Predictions of a model fitted to DFT for materials that may not exist (not simulated directly)

At the ML-r²SCAN+rVV10 level, amorphous Al53Pb47 oxide (remark: a learned potential made the glass) shows a Young's modulus of elasticity of 53 GPa.

At the ML-r²SCAN+rVV10 level, melt-quenched amorphous (Y2O3)0.7(Ta2O5)0.3 (remark: a learned potential made the glass) shows a Young's modulus of elasticity of 112 GPa.

According to ML-r²SCAN with HSE06 band edges, ScSn2/Si(110), with interfacial Ga (remark: this method failed a lab check) has an n-SBH of 0.5 eV.

At the ML-r²SCAN+rVV10 with HSE06 band edges level, CuPd(110) on top of β-YF3-structured YF3(001) shows an n-SBH of 4.8 eV.

At the ML-HSE06+SOC level, the interface of GaAs0.875P0.125 with In0.3125Ga0.6875P0.875Sb0.125, (001) orientation, at the in-plane lattice constant of Si0.5Ge0.5 (remark: this method failed a lab check) shows a VBM of GaAs0.875P0.125 relative to In0.3125Ga0.6875P0.875Sb0.125 of 0.0 eV.

At the ML-HSE06 level, a nitrogen atom occupying an oxygen lattice site in Ca1 Ge2 O5 (space group Pbam) (remark: further charges may be stable) shows a (1+/0) charge transition level above the VBM of 1.6 eV.

According to ML-r²SCAN, RbCr2RhO8 (space group P1) has an electron effective mass m* of 3 m_e.

At the ML-r²SCAN with HSE06 band edges level, TaCr2/AlN(0001) (remark: this method failed a lab check) shows an n-SBH of 2.9 eV.

At the ML model of a learned potential level, melt-quenched amorphous Ga33Si6S61 shows a mass density (ρ) of 3.0 g cm⁻³.

At the ML-r²SCAN with HSE06 band edges level, NbB/ZnO(0001) (remark: this method failed a lab check) shows an n-SBH of -0.5 eV.

According to ML-r²SCAN, Nb1 Ni2 Ti1 (space group P4/mmm) has a plasma energy of 5.4 eV.

At the ML-HSE06 level, Al2 Ca1 Hf1 O6 (space group C2/c) shows an estimated Eg of 6.3 eV.

According to ML-r²SCAN+rVV10, Mo5Si3(100) covered by TiH2(101) (remark: this method failed a lab check) has a work of separation (WoS) of 2.9 J/m^2.

According to ML-r²SCAN, Mo1 Sc2 (space group P4/nmm) has an estimated Eg of 0.0 eV.

According to ML-r²SCAN, Lu3 Pd1 (space group I4/mmm) has an estimated Eg of 0.0 eV.

At the ML-r²SCAN+rVV10 level, In1 Sb1 Se5 Sr2 (space group Cmc21) shows an electron effective mass m* of 0.3 m_e.

According to ML-r²SCAN+rVV10, amorphous Si41B27Al21Ge11 oxide (remark: a learned potential made the glass) has a Young's modulus of elasticity of 56 GPa.

According to ML-r²SCAN with HSE06 band edges, Mo on V's site in ZnV2O6 (space group C2/m) (remark: further charges may be stable) has a (1+/0) charge transition level above the VBM of 3.0 eV.

According to ML-HSE06+SOC, the interface of GaAs0.6875Sb0.3125 with InP0.8125Sb0.1875, (001) orientation, at the in-plane lattice constant of InP (remark: this method failed a lab check) has a CBM of InP0.8125Sb0.1875 relative to GaAs0.6875Sb0.3125 of -0.1 eV.

At the ML model of a dielectric-dependent hybrid+SOC level, the interface of β-Al0.5In0.25Ga1.25O3 with β-Al0.5Ga1.5O3, (001) orientation, at the in-plane lattice constant of β-Sc2O3 (remark: this method failed a lab check) shows a CBM of β-Al0.5Ga1.5O3 relative to β-Al0.5In0.25Ga1.25O3 of 0.2 eV.

According to ML-r²SCAN with HSE06's shift, melt-quenched amorphous (Ta2O5)0.322(TiO2)0.63(Lu2O3)0.048 (remark: a learned potential made the glass; this method failed a lab check) has an estimated Eg (Tauc) of 4.3 eV.

According to ML-r²SCAN+rVV10, CaAg2(CO3)2 (space group P-3) has a bulk modulus B of 66 GPa.

According to ML-r²SCAN+rVV10, single-layer GeS supported on CuZn(110) has an unrelaxed work of separation W_sep of 0.9 J/m^2.

According to ML-r²SCAN, Tm at infinite dilution in Mn (space group I-43m) has a solution enthalpy referenced to the pure solute element of 0.2 eV.

According to ML-r²SCAN+rVV10, AlPO4(10-10) covered by Cu2CdGeSe4(001) (remark: this method failed a lab check) has a work of separation (WoS) of 0.3 J/m^2.

According to ML-HSE06+D3, F3 Li1 Pb1 (space group Cmc21) has a formation energy of -2.7 eV per atom.

At the ML-r²SCAN+rVV10 level, In1 Ni1 Sb2 Sn1 (space group P1) shows a bulk modulus B of 70 GPa.

At the ML-HSE06 level, Hg1 Mg1 Nb1 S1 Se4 (space group P21212) shows an estimated Eg of 0.3 eV.

At the ML-r²SCAN with hybrid band edges level, the Ho0.6Y0.4O1.5–4H-SiC interface (remark: a learned potential made the glass; this method failed a lab check; 4f levels left out) shows a conduction band offset (Ho0.6Y0.4O1.5 relative to 4H-SiC) of -0.2 eV.

According to ML-HSE06+SOC, the interface of In0.4375Al0.4375Ga0.125Sb with Al0.1875Ga0.8125Sb, (001) orientation, at the in-plane lattice constant of InP (remark: this method failed a lab check) has a CBM of Al0.1875Ga0.8125Sb relative to In0.4375Al0.4375Ga0.125Sb of 0.1 eV.

According to ML-HSE06+SOC, the interface of Ge0.9375Sn0.0625 with Si, (001) orientation, at the in-plane lattice constant of Ge0.9Sn0.1 (remark: this method failed a lab check) has a VBM of Ge0.9375Sn0.0625 relative to Si of 0.5 eV.

At the ML-HSE06+SOC level, the interface of In0.25Al0.75P with In0.1875Ga0.8125As, (110) orientation, at the in-plane lattice constant of Al0.375Ga0.625As0.75P0.25 (remark: this method failed a lab check) shows a VBM of In0.25Al0.75P relative to In0.1875Ga0.8125As of -1.1 eV.